Surrogate-model predictions for materials that may not exist (not calculations)

ML-r2SCAN+rVV10 predicts that monoclinic La₆Sb₅Se [#12] has an estimated band gap of 0.00 eV.
ML-r2SCAN with HSE06 band edges predicts that ErS on H-terminated diamond(111) (remark: this method failed a lab check; 4f levels left out) has an electron barrier height of 4.32 eV.
ML-DFT-HSE06 gives amorphous Al64Si36 oxynitride with 24% N (remark: a learned potential made the glass) an estimated electronic band gap taking tail states into account of 4.41 eV.
ML-DFT-r2SCAN predicts that orthorhombic AlSb₃Zr₅ [#63] has a bulk modulus of 114 GPa.
ML-r2SCAN+rVV10 gives ZrSiSe/ZrS₃ monolayer an unrelaxed work of separation W_sep of 0.30 J m-2.
ML-HSE06 + spin-orbit coupling predicts that the Ge₁₋ₓSnₓ (x = 0.125)/Si₁₋ₓGeₓ (x = 0.65625) interface on a (001) Si₀.₇₅Ge₀.₂₅ substrate (remark: this method failed a lab check) has a ΔEc (Si₀.₃₄₃₇₅Ge₀.₆₅₆₂₅ relative to Ge₀.₈₇₅Sn₀.₁₂₅) of -0.02 eV.
ML-DFT-HSE06 gives rhombohedral BeMoN₂ [#166] a static k value of 34.8.
ML-HSE06 + spin-orbit coupling gives In0.0625Ga0.9375As/GaP0.75Sb0.25 on Ge(110) (remark: this method failed a lab check) a ΔEc (GaP₀.₇₅Sb₀.₂₅ relative to In₀.₀₆₂₅Ga₀.₉₃₇₅As) of 0.37 eV.
ML-DFT-HSE06 gives a native O interstitial in tetragonal BeCdO₂ [#122] (remark: further charges may be stable) a (+/0) CTL above the VBM of 0.84 eV.
ML-r2SCAN+rVV10 gives amorphous HfZrAlOx (Hf:Zr:Al = 55:28:17) (remark: a learned potential made the glass) an energy of formation ΔEf of -3.63 eV atom⁻¹.
ML-DFT-r2SCAN predicts that monoclinic KLaO₃Pd [#12] (300 K) has a kL (no isotope scattering) of 3.8 W/mK.
ML-r2SCAN+rVV10 gives amorphous Zn51Sn49 oxide (remark: a learned potential made the glass) a mass density of 6.24 g/cm3.
ML-DFT-r2SCAN gives a neutral missing N atom in orthorhombic GeLi₂N₄Na₂Ti [#36] (N-rich) a defect formation energy of 3.30 eV.
ML-r2SCAN with HSE06 band edges gives Cr3Ga on BP(110) (remark: this method failed a lab check) an electron barrier height of 1.24 eV.
ML-r2SCAN+rVV10 with HSE06 band edges gives Cu₃Au(111) deposited on ScPO₄(100) an electron barrier height of 2.20 eV.
ML-DFT-r2SCAN predicts that the (1 1 0) facet of monoclinic Fe₄Pt₂Rh₃ [#12] has a WF of 4.43 eV.
ML-DFT-r2SCAN gives CaNbFe2N6 [Cmcm] an E_f of -0.42 eV atom⁻¹.
ML-HSE06 + spin-orbit coupling gives the In₀.₁₈₇₅Ga₀.₈₁₂₅As₀.₂₅Sb₀.₇₅/In₀.₃₇₅Al₀.₆₂₅As₀.₃₇₅Sb₀.₆₂₅ interface on a (001) GaSb substrate (remark: this method failed a lab check) a ΔEc (In₀.₃₇₅Al₀.₆₂₅As₀.₃₇₅Sb₀.₆₂₅ relative to In₀.₁₈₇₅Ga₀.₈₁₂₅As₀.₂₅Sb₀.₇₅) of 0.52 eV.
ML-r2SCAN on a learned potential's paths predicts that Nᵢ diffusion in rhombohedral N₂PSr₆ [#148] (path: the easiest) has a diffusion energy barrier of 0.95 eV.
ML-HSE06 + spin-orbit coupling gives the InₓAl₁₋ₓAs (x = 0.625)/Cd₀.₆₈₇₅Hg₀.₃₁₂₅Se₀.₁₂₅S₀.₈₇₅ interface on a (001) InAs substrate (remark: this method failed a lab check) a ΔEc (Cd₀.₆₈₇₅Hg₀.₃₁₂₅Se₀.₁₂₅S₀.₈₇₅ relative to In₀.₆₂₅Al₀.₃₇₅As) of -0.44 eV.
ML-DFT-r2SCAN predicts that Sr2La4Bi3O4Te [P4/mmm] has an estimated band gap of 0.00 eV.
ML-r2SCAN+rVV10 predicts that rhombohedral Ag₃Na₃Sb₂ [#166] has an effective hole mass of 0.35 m_e.
ML-DFT-r2SCAN gives NiMg(SnO3)2 [R-3] an electronic part of the relative permittivity at the r²SCAN level of 3.96.
ML-HSE06, on the structure from r2SCAN predicts that Ga2MoO6 [P21/c] has an optical dielectric constant ε∞ calculated with HSE06 of 4.77.
ML-DFT-r2SCAN gives the (101̄0) facet of hexagonal NpPbPd [#186] a surface formation energy of 1.09 J m-2.
ML-DFT-r2SCAN gives HgZn3O4 [P-1] a shear modulus of 25.2 GPa.
ML-r2SCAN+rVV10 gives orthorhombic H₁₂MnN₂O₄Pt₈S [#26] (remark: without LO-TO splitting) a highest phonon wavenumber at q = 0 (without LO–TO splitting) of 2873 cm⁻¹.
an ML model of a dielectric-dependent hybrid + spin-orbit coupling gives the β-AlₓIn₁₋ₓGaO₃ (x = 0.5)/β-Ga₂O₃ interface on a (2̄01) β-AlGaO₃ substrate (remark: this method failed a lab check) a ΔEc (β-Ga₂O₃ relative to β-Al₀.₅In₀.₅GaO₃) of 0.01 eV.
ML-r2SCAN with HSE06 band edges predicts that LaRu2 on AlGaAs2(001) (remark: this method failed a lab check) has an electron barrier height of 0.62 eV.
ML-r2SCAN+D4 predicts that monoclinic IrS₆Se₅W₆ [#12] has a shear modulus of 58 GPa.
ML-r2SCAN+rVV10 with HSE06 band edges gives a SrF₂(110)/Sr₃V₂O₈(011̄2) heterostructure a ΔEv (SrF₂ relative to Sr₃V₂O₈) of -2.34 eV.
ML-DFT-r2SCAN gives monoclinic B₁₂Ta₅ [#12] an intraband plasma frequency of 5.55 eV.